{"compound": "La3V2Ge3Bi9Rh24", "space_group": "Amm2, #38", "method": "ML-r²SCAN", "σ_abs/V for a small spherical nanoparticle in water at λ = 700–1350 nm [μm²/μm³]": 3.74}
{"compound": "V6MoTc2", "space_group": "I4/mmm, #139", "method": "ML-r²SCAN", "σ_abs/V for a small spherical nanoparticle in water at λ = 700–1350 nm [μm²/μm³]": 3.78}
{"compound": "Sc2PdGa3", "space_group": "P63/mmc, #194", "method": "ML-r²SCAN", "σ_abs/V for a small spherical nanoparticle in water at λ = 700–1350 nm [μm²/μm³]": 5.21}
{"compound": "LaCu8Ti4", "space_group": "I4/mmm", "method": "ML-r²SCAN", "σ_abs/V for a small spherical nanoparticle in water at λ = 700–1350 nm [μm²/μm³]": 4.87}
{"compound": "Er2Rh3P", "space_group": "R-3m", "method": "ML-r²SCAN", "σ_abs/V for a small spherical nanoparticle in water at λ = 700–1350 nm [μm²/μm³]": 4.38}
{"compound": "Ta2V2C3", "space_group": "C2/m", "method": "ML-r²SCAN", "σ_abs/V for a small spherical nanoparticle in water at λ = 700–1350 nm [μm²/μm³]": 5.30}
{"compound": "Sr2Sn2Al", "space_group": "C2/m, #12", "method": "ML-r²SCAN", "σ_abs/V for a small spherical nanoparticle in water at λ = 700–1350 nm [μm²/μm³]": 5.12}
{"compound": "SrCu4Au8", "space_group": "I4/mmm, #139", "method": "ML-r²SCAN", "σ_abs/V for a small spherical nanoparticle in water at λ = 700–1350 nm [μm²/μm³]": 3.09}
{"compound": "ZrScSi", "space_group": "P4/nmm, #129", "method": "ML-r²SCAN", "σ_abs/V for a small spherical nanoparticle in water at λ = 700–1350 nm [μm²/μm³]": 5.71}
{"compound": "Ca2Ir2Zn3", "space_group": "C2/m, #12", "method": "ML-r²SCAN", "σ_abs/V for a small spherical nanoparticle in water at λ = 700–1350 nm [μm²/μm³]": 5.80}
{"compound": "YbRu2Si2", "space_group": "I4/mmm, #139", "method": "ML-r²SCAN", "σ_abs/V for a small spherical nanoparticle in water at λ = 700–1350 nm [μm²/μm³]": 7.44}
{"compound": "Sc6PtAu5", "space_group": "Immm, #71", "method": "ML-r²SCAN", "σ_abs/V for a small spherical nanoparticle in water at λ = 700–1350 nm [μm²/μm³]": 7.93}
{"compound": "Y5Nb2Pt7Se4", "space_group": "Amm2, #38", "method": "ML-r²SCAN", "σ_abs/V for a small spherical nanoparticle in water at λ = 700–1350 nm [μm²/μm³]": 4.72}
{"compound": "BaSrNi2Ga4", "space_group": "Amm2", "method": "ML-r²SCAN", "σ_abs/V for a small spherical nanoparticle in water at λ = 700–1350 nm [μm²/μm³]": 6.69}
{"compound": "Sc16Nb8Cr8S6O3", "space_group": "P-31m, #162", "method": "ML-r²SCAN", "σ_abs/V for a small spherical nanoparticle in water at λ = 700–1350 nm [μm²/μm³]": 4.50}
{"compound": "Hf2TiNbO", "space_group": "P4/mmm", "method": "ML-r²SCAN", "σ_abs/V for a small spherical nanoparticle in water at λ = 700–1350 nm [μm²/μm³]": 4.43}